Sr5TiAg2 (#146)
functional: ML-r2SCAN
plasma frequency: 1.42 eV

NiAg2Zn (Imm2)
functional: ML-r2SCAN
plasma frequency: 6.43 eV